Surrogate-model predictions

Fm-3m TbAs(100) on P-4m2 AlGaAs2(001) [zincblende (100)] by estimated r2SCAN+rVV10 (remark: this method failed a lab check: work of separation) -> ideal work of separation 1.11 J/m2
Pm-3m ZrIr3(111) on P4/nmm LaOF(001) by estimated r2SCAN+rVV10 (remark: this method failed a lab check: work of separation) -> ideal work of separation 1.25 J/m2
Fm-3m HoAs(100) on Pm-3m YbPd(111) by estimated r2SCAN+rVV10 -> ideal work of separation 1.83 J/m2
Cu3AsS4(010) [Pmn21] with a HfO2(101) [P42/nmc] overlayer by estimated r2SCAN+rVV10 -> ideal work of separation 0.75 J/m2
Fm-3m K2SnCl6(110) on P63/mmc YSF(0001) by estimated r2SCAN+rVV10 -> ideal work of separation 0.47 J/m2
LiO(10-12) [P63/mmc] with a HfN(100) [Fm-3m] overlayer by estimated r2SCAN+rVV10 (remark: this method failed a lab check: work of separation) -> ideal work of separation 7.1 J/m2
FeB-structured TiSi(210)–Ru(0001) interface by estimated r2SCAN+rVV10 (remark: this method has passed no lab check, and failed one on pairs that react) -> ideal work of separation 4.62 J/m2
CuAl2(211) [I4/mcm] with a CoSi(100) [P213] overlayer by estimated r2SCAN+rVV10 -> ideal work of separation 3.02 J/m2
Hf3Al3C5(0001) [P63/mmc] with a V3B2(201) [P4/mbm] overlayer by estimated r2SCAN+rVV10 -> ideal work of separation 3.33 J/m2
Pt2B(0001) [P63/mmc] with an YNi2(111) [Fd-3m] overlayer by estimated r2SCAN+rVV10 -> ideal work of separation 3.98 J/m2
NdSe(100) [Fm-3m] with an YPt3(110) [Pm-3m] overlayer by estimated r2SCAN+rVV10 -> ideal work of separation 2.79 J/m2
HfSiS(001) [P4/nmm] with a Mo3Te4(10-11) [R-3] overlayer by estimated r2SCAN+rVV10 -> ideal work of separation 0.46 J/m2